Wherever a method is named below, the value is a machine-learned estimate of what it would give, not a calculation or measurement. Some random noise has been added.

Our estimated HSE06 estimate of the defect-pair binding energy (all species neutral, positive for attraction) for F on the Ge sublattice and Si on the Ge sublattice side by side in germanium is about 0.8 eV.
In the estimated HSE06 description of one Nb atom in an interstitial position immediately neighbouring an extra Au atom between lattice sites in germanium, the binding energy (drop in energy from two distant neutral defects to one neutral pair) is 1.09 eV.
The estimated r2SCAN functional places the interfacial segregation energy for Ga on the Si sublattice at the junction of amorphous B0.9Hf0.1O1.55 and Si(001) (remark: an idealized interface; a learned potential made the glass) at -0.2 eV.
Result for the TiN(001)/ε-TaN-type TaN(10-11) boundary decorated with 1/4 ML of S (remark: this method has passed no lab check, and failed one on pairs that react), estimated r2SCAN+rVV10 level, relaxed work of separation: 1.06 J/m².
